Estimated by a model fitted to DFT

| compound | symmetry | system | theory | remark | result |
|---|---|---|---|---|---|
| h-boron nitride | - | Zr atom occupying a B lattice site neighboring a Sc atom occupying a B lattice site | ML-HSE06 | shallow levels aren't counted | (0/1−) acceptor level above the valence band 4.25 eV |
| wurtzite AlN | P63mc | P on Al's site next to a vacancy of N | ML-estimated HSE06 | - | binding energy (positive means attraction) for (P(Al)–V(N))³⁻ formed from P(Al)²⁻ + V(N)¹⁻ 2.79 eV |
| cubic yttrium oxide | Ia-3 | Co at an interstitial site neighboring a B atom occupying an Y lattice site | ML-estimated HSE06 | shallow levels aren't counted | (2+/1+) double donor level above the valence band 2.5 eV |
| fluorite-type nickel disilicide | Fm-3m | diffusion of the Na(Ni)-V(Ni) complex | surrogate r2SCAN | - | migration barrier 3.06 eV |